These notes report only estimates from a machine-learned model of what the named methods would give, not calculations or measurements. Some random noise has been added.

Applied to indium occupying one Si site sitting between the Ni₃Ge film and the Si(110) surface (remark: an idealized interface), estimated r²SCAN gives the interfacial segregation energy as -1.28 eV.
With exchange and correlation described by estimated r²SCAN, the energy of segregation (dopant at the optimal interface site minus dopant in the semiconductor) for an interstitial aluminum atom at the amorphous Dy₂O₃/SiGe(100) interface (remark: an idealized interface; a learned potential made the glass) is about -5.6 eV.
We report the estimated r²SCAN dopant segregation energy (positive if the dopant prefers the semiconductor interior to every interface site) for the S_Si substitutional defect where ZrVSi meets Si(100) (remark: an idealized interface) as -3.34 eV.
The estimated r²SCAN number for the dopant segregation energy (positive if the dopant prefers the semiconductor interior to every interface site) of Mo on Si(100) with a single cobalt interstitial at the interface (remark: an idealized interface) is -2.3 eV.
The entry for a single selenium atom replacing Si at the interface between Bi and Si(100) (remark: an idealized interface) records the estimated r²SCAN best-site segregation energy as about -1.7 eV.
The short answer is that the estimated r²SCAN interface segregation energy (lowest-energy interface site minus semiconductor bulk site) for one hafnium atom in an interstitial position placed at the LaSi₂-on-SiGe(110) interface (remark: an idealized interface) is -2.2 eV.
Estimated r²SCAN solute segregation energy (energy with the dopant at its preferred interface site less that with it in the semiconductor) for the N_Si substitutional defect sitting between the RhGa film and the Si(100) surface (remark: an idealized interface): about -3.2 eV.
The estimated r²SCAN functional places the best-site segregation energy for an interface between Ir₂Si and Ge(100) containing an interstitial nickel atom (remark: an idealized interface) at -1.7 eV.
For a system consisting of the Mn_i defect in the interfacial region of YGe/SiGe(100) (remark: an idealized interface), the estimated r²SCAN dopant segregation energy (positive if the dopant prefers the semiconductor interior to every interface site) is about -1.7 eV.
System: the Ag_i defect at the interface of Si(100) with an overlayer of BaGe (remark: an idealized interface); functional: estimated r²SCAN; interface segregation energy (referenced to the dopant inside the semiconductor, negative if the best interface site attracts it): about -2.37 eV.
Checked the estimated r²SCAN interfacial segregation energy for the Sb (arsenic type)/Si(110) heterointerface hosting the niobium interstitial (remark: an idealized interface) and got -0.4 eV.
Note that the estimated r²SCAN best-site segregation energy for interstitial carbon at the Ge(110) face beneath a layer of IrGe (remark: an idealized interface) is -2.03 eV.
For interstitial chlorine at the interface of Pt₅Ga₃ on Si(100) (remark: an idealized interface), estimated r²SCAN gives the segregation energy (best interface site versus semiconductor bulk, negative values favour pile-up) as -3.4 eV.
According to estimated r²SCAN, the best-site segregation energy (interface minus semiconductor interior) for the Na/Si(110) heterointerface hosting one bismuth atom in place of a host Si atom (remark: an idealized interface) equals -2.14 eV.
With exchange and correlation described by estimated r²SCAN, the dopant segregation energy (positive if the dopant prefers the semiconductor interior to every interface site) for an extra copper atom between lattice sites at the interface between TiAl₂ and Si(111) (remark: an idealized interface) is -1.4 eV.
Estimated r²SCAN puts the bulk-to-interface transfer energy (dopant energy at the best interface site minus that in the semiconductor) for the Li_i defect located at the Ge(100)/amorphous Ho₀.₇Si₀.₃O₁.₄₁N₀.₁₆ boundary (remark: an idealized interface; a learned potential made the glass) at -2.7 eV.
Note on an extra silver atom between lattice sites in the interfacial region of VPt₂ (relaxed from COD 1538092)/Si(110) (remark: an idealized interface): interfacial segregation energy with estimated r²SCAN is about -2.5 eV.
